Machine-learning estimates, not calculations

ML-predicted HSE06 predicts that the Cl_As-Sc_Ga pair in zinc-blende GaAs (remark: shallow levels aren't counted) has a E(+2/0) − E_VBM of 0.92 eV. surrogate HSE06 gives C_i(0) in SnO2 (rutile) a migration barrier of 1.74 eV.